NiPd6Cu5 in Cmmm | ML-DFT-r2SCAN | Drude plasma frequency: 4.65 eV
orthorhombic Zn2Zr in Cmmm | ML-DFT-r2SCAN | Drude plasma frequency: 3.84 eV